# Properties predicted by machine learning for real and hypothetical materials (not simulated directly)

ML-RPBE predicts that the (130) surface of Na$_3$BeZn$_2$P$_3$ (Cmcm) has a DFT (RPBE) adsorption energy for S* of -0.48 eV.

ML-r2SCAN meta-GGA gives Nb$_3$Pt on HfO$_2$, with 7 interfacial O atoms per nm² (remark: a learned potential made the glass; this method failed a lab check) an EWF of 4.24 eV.

ML-r²SCAN and r²SCAN+rVV10 gives As$_2$P$_2$S$_3$O$_3$ (P2$_1$/c) an ε$_s$ of 6.18.

ML-r2SCAN meta-GGA gives ScTcC2 (P63/mmc) an E$_f$ of -0.43 eV per atom.

an ML model of a dielectric-dependent hybrid with spin–orbit coupling predicts that the β-Al$_{0.5}$In$_{0.25}$Ga$_{1.25}$O$_3$/β-Al$_{0.5}$In$_{0.5}$GaO$_3$ interface grown on β-Al$_{0.75}$In$_{0.5}$Ga$_{0.75}$O$_3$(−201) (remark: this method failed a lab check) has a hole barrier from β-Al$_{0.5}$In$_{0.25}$Ga$_{1.25}$O$_3$ into β-Al$_{0.5}$In$_{0.5}$GaO$_3$ of -0.19 eV.

ML-r²SCAN+rVV10 gives the dilute limit of Al doping in carbon (C) (P6$_3$/mmc) a solution energy referenced to the solute's elemental chemical potential of 6.03 eV.

ML-r²SCAN+rVV10 gives beta-antimony(III) bromide an isotope-pure κ$_{ph}$ at T = 300 K, averaged over directions (BTE, r2SCAN) of 0.43 W m⁻¹ K⁻¹.

ML-r2SCAN meta-GGA predicts that Ti3Cd (Pmmn) has an unscreened plasma frequency of 2.01 eV.

ML-r2SCAN meta-GGA gives Mg$_2$Ga$_2$Mn$_3$ (C2/m) an E$_f$ of -0.11 eV per atom.

ML-r2SCAN meta-GGA predicts that Nb8Fe12Pd15Pt5 (Pm-3m) has a predicted electronic band gap of 0.00 eV.

ML-r²SCAN+rVV10 gives the (001) surface of NaLiInBr$_3$ (P2$_1$/m) a surface energy of 0.20 J/m².

ML-r²SCAN+rVV10 with HSE06 band edges predicts that the KAlF$_4$ (001)/SiO$_2$ (101) (I-42d) heterointerface has a hole barrier from KAlF$_4$ into SiO$_2$ of 2.75 eV.

ML-r²SCAN+rVV10 predicts that YAuScTe$_2$Sb (C2/m) has a m$_h$* of 0.33 mₑ.

ML-r²SCAN+rVV10 gives 1L-BiOCl contacted by Al (110) a rigid work of separation of 0.34 J/m².

ML-r2SCAN meta-GGA predicts that CuS on top of 3C-SiC (001) has a specific interfacial energy of 0.87 J/m².

ML-r2SCAN meta-GGA gives LiSrPuO5 (C2/c) (at 300 K) a lattice contribution to thermal conductivity in the isotopically pure limit of 2.61 W m⁻¹ K⁻¹.

an ML model of a dielectric-dependent hybrid with spin–orbit coupling gives the La$_{0.5}$Y$_{0.5}$ScO$_3$/AgTaO$_3$ interface grown on NdGaO$_3$(001) (remark: this method failed a lab check) a hole barrier from La$_{0.5}$Y$_{0.5}$ScO$_3$ into AgTaO$_3$ of -0.68 eV.

ML-r²SCAN+rVV10 with HSE06 band edges predicts that Cu$_3$Au (111) bonded to baddeleyite-type HfO$_2$ (111) has a Φ$_{Bn}$ of 1.92 eV.

ML-HSE06 hybrid DFT gives Pr$_2$Rh$_3$Bi$_5$ (Pmma) (remark: 4f levels left out) a predicted electronic band gap of 0.00 eV.

ML-r²SCAN+rVV10 gives YGa$_2$ (0001) deposited on PrB$_6$ (111) (remark: this method failed a lab check) a W$_{sep}$ of 2.23 J/m².

ML-r²SCAN with HSE06 band edges predicts that Nb$_3$Au on top of β-Ga$_2$O$_3$ (100) (remark: this method failed a lab check) has a Φ$_{Bn}$ of 0.26 eV.

ML-r2SCAN meta-GGA predicts that Ru2B3 on Si(110), with segregated Sb has a specific interfacial energy of 0.98 J/m².

ML-r²SCAN+rVV10 predicts that a neutral selenium vacancy defect (VSe) in Cd$_2$Bi$_4$Sb$_4$Se$_7$S$_7$ (P-3m1) (Se-rich) has a defect formation energy of 1.89 eV.

ML-r2SCAN meta-GGA gives a neutral oxygen vacancy defect (VO) in Ba$_4$AgCuO$_6$ (Cmcm) (O-rich) a defect formation energy of 2.16 eV.

ML-r2SCAN meta-GGA predicts that Ba$_7$CaAgSe$_2$ (C2/m) has an E$_f$ of -0.84 eV per atom.

ML-r²SCAN with HSE06 band edges predicts that Pd$_3$Pb on top of Si (111) (remark: this method failed a lab check) has a Φ$_{Bn}$ of 0.62 eV.

an ML model of a dielectric-dependent hybrid with spin–orbit coupling predicts that the β-Al$_{1.5}$In$_{0.25}$Ga$_{0.25}$O$_3$/β-Al$_{0.75}$In$_{0.25}$GaO$_3$ interface grown on β-Ga$_2$O$_3$(001) (remark: this method failed a lab check) has an electron barrier from β-Al$_{1.5}$In$_{0.25}$Ga$_{0.25}$O$_3$ into β-Al$_{0.75}$In$_{0.25}$GaO$_3$ of -0.43 eV.

ML-HSE06 with spin–orbit coupling predicts that the In$_{0.625}$Al$_{0.375}$As/GaAs$_{0.625}$P$_{0.375}$ interface grown on InP(001) (remark: this method failed a lab check) has an electron barrier from In$_{0.625}$Al$_{0.375}$As into GaAs$_{0.625}$P$_{0.375}$ of 0.05 eV.

ML-HSE06 hybrid DFT predicts that amorphous Ge33Si14Te41S12 (remark: a learned potential made the glass) has a predicted E$_g$ excluding tail states of 1.54 eV.

ML-r2SCAN meta-GGA gives the a-SiO$_2$/germanium oxide/a-HfO$_2$ heterostructure with an interlayer cation sheet density of 3.6×10¹⁴ cm⁻² (remark: a learned potential made the glass; this method failed a lab check; the HfO2 is largely crystalline) a V$_t$ shift of -0.060 V.

ML-r2SCAN meta-GGA predicts that P$_4$Os$_3$W (P-3m1) has a resistivity ρ at 300 K of 31.7 μΩ·cm.

ML-r²SCAN+rVV10 predicts that a-In$_{13.9}$Zn$_{11.9}$Ti$_{8.3}$Zr$_{5.5}$O$_{60.4}$ (remark: a learned potential made the glass) has a formation energy E$_f$ of -2.42 eV per atom.